Within ML-r2SCAN with HSE06 band edges, a WC contact to Ge(100) (remark: this method failed a lab check) is found to have an electron injection barrier of 0.6 eV.
V3Pt on AlAs(110) was studied in ML-r2SCAN with HSE06 band edges (remark: this method failed a lab check), where its electron injection barrier equals 0.8 eV.